Estimates, from a fitted model

For each compound: ML-estimated high-frequency relative permittivity; ML-estimated linear coefficient of thermal expansion [10⁻⁶/K]
MnBiF5: 2.7 17
Ag6I4O: 5.7 23
Mo0.95Co0.05S2 (P63/mmc): 13 8
Sc2CoSe4 (Fd-3m, No. 227): 8 11
Ca3Al2As4: 8 12
Co4I6O: 5.0 22
CsAl3Tl3Cl13: 2.8 30
O0.08C0.92: 5.3 11
Sb2Se3F28: 2.0 30
Zn2Si: 16 14
CdB2O4: 3.0 6.2
Bi0.4Y0.6VO4: 4.7 6.4
BrF: 3.7 46
Cd2Si: 17 16
Lu0.4Bi0.6F3: 3.0 18
Fe0.92Cr1.9As0.1S4: 12 10
SnCl4 (I4/mmm, No. 139): 2.9 29
Cr5Br7: 4.8 23
Al0.01Ga0.99As: 11 6.1
Ga2Se3O9: 3.4 18
Pb1.83Sr0.1Nb1.9O6.39: 5.9 8
Ta2SnSe6: 15 12
Ba0.92Eu0.08Br2: 3.2 28
K3TlI4: 3.4 38
Zr0.4Hf0.6NCl (R-3m, No. 166): 5.0 12
Y2Se3: 6.4 10
Tb3Fe0.1In1.3Ga0.3S7: 6.4 11
AgSiS2: 5.7 11
Dy1.96Ho0.04Ti2O7: 5.0 10
CsPdICl2: 4.3 33
HgWIrO6: 7.2 6.2
La2HgS4: 6.8 11